Rough figures, taken from calculations and perturbed at random

| compound | symmetry | system | theory | remark | result |
|---|---|---|---|---|---|
| monoclinic HfO2 | - | single S atom replacing O with a single N atom replacing O as its nearest neighbour | approximate HSE06 | a level of N_O–S_O may be missing | ε(+1/-1) above the valence band maximum 3.08 eV |
| zircon, ZrSiO4 | - | La on Zr's site | approximate HSE06 | - | thermodynamic 0/-1 level above the valence band 0.48 eV |
| Si2N2O | Cmc21 | Si vacancy beside the N vacancy | approximate HSE06 | v_N–v_Si(-1) can rearrange into a lower defect; v_N–v_Si(-2) can rearrange into a lower defect; v_N–v_Si can rearrange into a lower defect | transition level above valence band (-1/-2) 3.39 eV |
| β-Si3N4 | - | Ti at a site normally held by Si next to B at a site normally held by Si | approximate HSE06 | - | thermodynamic 0/-1 level above the valence band 0.56 eV |
| monoclinic Ga2O3 | - | complex of substitutional Sn on the Ga site and Be on the Ga sublattice at nearest-neighbour separation | approximate HSE06 | - | +1/0 thermodynamic level (from VBM) 0.95 eV |
| zinc-blende ZnSe | F-43m | complex of a N atom occupying a Se site and a vacant Zn site | approximate HSE06 | N_Se–v_Zn can rearrange into a lower defect | ε(-2/-3) above the valence band maximum 2.35 eV |
| HfZrO4 | Pc | one Ta atom in place of a host Hf atom as a nearest neighbour of interstitial H, an ordered alloy | approximate HSE06 | some electrons of Ta_Hf–H_i(-5) may be the host's own; Ta_Hf–H_i(-5) may not be converged; some electrons of Ta_Hf–H_i(-6) may be the host's own; Ta_Hf–H_i(-6) may not be converged; the host may rearrange around Ta_Hf–H_i(-6) | (-5/-6) level measured from the valence band maximum 5.36 eV |
| wurtzite ZnO | - | complex of substitutional F on the O sublattice and N in place of one O atom | approximate HSE06 | F_O–N_O(+5) has rearranged away from the named sites; F_O–N_O(+5) may not be converged | transition level above valence band (+5/+1) 0.1 eV |
| wurtzite GaN | - | extra, interstitial Li atom beside a Fe_Ga substitution | approximate HSE06 | - | ε(+1/0) referenced to the valence band edge 1.87 eV |
| silicon | - | nearest-neighbour configuration of Na at an interstitial site and the Zn-on-Si substitution | approximate HSE06 | - | thermodynamic 0/-1 level above the valence band 0.85 eV |
| bixbyite In2O3 | - | Sn on In's site next to interstitial O | approximate HSE06 | - | +1/-1 level, VBM-referenced 2.58 eV |
| 4H-SiC | P63mc | C_Si-Cl_C pair | approximate HSE06 | C_Si–Cl_C can rearrange into a lower defect | transition level for +2/+1 relative to the VBM 1.71 eV |
| hafnon (HfSiO4) | - | La_Hf-Si_Hf pair | approximate HSE06 | - | transition level above valence band (0/-1) 1.04 eV |